crystal	space group	system	functional	ionization potential [eV]
In2O2(CN2)	P-3m1, trigonal	(01-11)-oriented surface, from the bulk band edges	ML-hybrid DFT (HSE06)	6.93
InF3 (10-10)	R-3c, rhombohedral	from the bulk band edges	ML-hybrid DFT (HSE06)	12.06
Sc4TeS5 (100)	C2/m, monoclinic	from the bulk band edges	ML-DFT (r2SCAN)	5.45
Hf2TiO6 (100)	C2/m, monoclinic	from the bulk band edges	ML-hybrid DFT (HSE06)	8.36
Cs4Cu6O5 (10-10)	P31m, trigonal	from the bulk band edges	ML-r2SCAN+U	2.54
Bi4Rh2S9 (0001)	P-3c1, trigonal	from the bulk band edges	ML-hybrid DFT (HSE06)	4.59
RbTaNb2O8 (10-1)	C2, monoclinic	from the bulk band edges	ML-DFT (r2SCAN)	7.53
KNa2Zn6P5 (10-1)	P2/c, monoclinic	from the bulk band edges	ML-hybrid DFT (HSE06)	3.87
Sr3Cu4O9 (001)	C2, monoclinic	from the bulk band edges	ML-r2SCAN+U	4.90
CuMg2InTe4	I-4	(103) surface, from the bulk band edges	ML-r2SCAN+rVV10	5.29
TeSeO4 (100)	Pbam, orthorhombic	from the bulk band edges	ML-hybrid DFT (HSE06)	7.66
NH4BAsO4F (210)	P213, cubic	from the bulk band edges	ML-DFT (r2SCAN)	7.81
BaMn(SO4)2 (10-14)	R-3, rhombohedral	from the bulk band edges	ML-r2SCAN+U	6.94
NaB(OH)4 (103)	P212121, orthorhombic	from the bulk band edges	ML-hybrid DFT (HSE06)	7.42
Ag2SiS3 (010)	Cmc21, orthorhombic	from the bulk band edges	ML-DFT (r2SCAN)	5.87
FrMnGaF6	Imma	(001) surface, from the bulk band edges	ML-hybrid DFT (HSE06)	5.88
ZrAt2	P63/mmc	(0001) surface, from the bulk band edges	ML-r2SCAN+rVV10	3.74
Rb2HfSe3	P21/m	(100) surface, from the bulk band edges	ML-hybrid DFT (HSE06)	2.97
LaBO2Te (100)	Cmc21, orthorhombic	from the bulk band edges	ML-hybrid DFT (HSE06)	4.61
Ba2CaF6 (010)	Immm, orthorhombic	from the bulk band edges	ML-DFT (r2SCAN)	7.90
Ba3SbOs2O9 (021)	Pbca, orthorhombic	from the bulk band edges	ML-DFT (r2SCAN)	3.62
MgMnP4O12 (001)	C2/c, monoclinic	from the bulk band edges	ML-r2SCAN+U	7.51
YPdO2	R-3m	(12-32) surface, from the bulk band edges	ML-hybrid DFT (HSE06)	5.09
AlHTe (001)	C2/m, monoclinic	from the bulk band edges	ML-r2SCAN+rVV10	5.37
Ca2V2O7 (010)	P-1, triclinic	from the bulk band edges	ML-DFT (r2SCAN)	7.64
Rb3Bi(PO4)2	P21	(001) surface, from the bulk band edges	ML-hybrid DFT (HSE06)	5.82
LaAgSe2 (11-1)	P21/c, monoclinic	from the bulk band edges	ML-hybrid DFT (HSE06)	5.37
SrV2O6 (100)	P21, monoclinic	from the bulk band edges	ML-DFT (r2SCAN)	8.60
CuIn3Se5 (010)	Fdd2, orthorhombic	from the bulk band edges	ML-DFT (r2SCAN)	5.37
Ba6Ga3Mo7O28 (010)	C2221, orthorhombic	from the bulk band edges	ML-r2SCAN+U	4.33
BiOCl	R-3m	(0001) surface, from the bulk band edges	ML-hybrid DFT (HSE06)	7.93
Ni29Ir2O32	C2/m	(110) surface, from the bulk band edges	ML-hybrid DFT (HSE06)	4.99